Surrogate-model predictions

Within surrogate r2SCAN+rVV10, P-3m1 SnSe₂(0001) with a Pmmn CuTe(001) overlayer (remark: this method failed a lab check: work of separation) is found to have a work of separation of 0.28 J/m². Within surrogate r2SCAN+rVV10, I4₁/a BaMoO₄(101) with a Cmcm NaAlF₄(010) overlayer is found to have a work of separation of 0.55 J/m². Pm-3n Nb₃Te(100) with a P-6m2 NbN(10-10) overlayer was studied in surrogate r2SCAN+rVV10, where its work of separation equals 2.95 J/m². I4/m Ba₂CaWO₆(001) with a Fm-3m Co₂MnGa(100) overlayer was studied in surrogate r2SCAN+rVV10 (remark: this method failed a lab check: work of separation), where its work of separation equals 2.21 J/m². Within surrogate r2SCAN+rVV10, I4/mcm Pt₃Ge(101) with a P6₃/mmc V₂AlC(0001) overlayer is found to have a work of separation of 5.39 J/m². I-42d CuGaSe₂(101) with a Fm-3m Pt(111) overlayer was studied in surrogate r2SCAN+rVV10 (remark: this method failed a lab check: work of separation), where its work of separation equals 1.68 J/m². Within surrogate r2SCAN+rVV10, Pm-3m SrTiO3(100) on R-3m NiCl2(0001) is found to have a work of separation of 0.43 J/m². Ibam Ba₂ZnAs₂(010) with a P-3m1 Ni₂In₃(01-11) overlayer was studied in surrogate r2SCAN+rVV10 (remark: this method failed a lab check: work of separation), where its work of separation equals 0.88 J/m².